Estimates from a network trained on simulations for real and hypothetical materials (not simulated directly)

With ML-r2SCAN, we obtain for orthorhombic BaTm2MgO5 (Immm, No. 71) (calculated at 300 K) a phononic part of the thermal conductivity of 4.5 W m⁻¹ K⁻¹.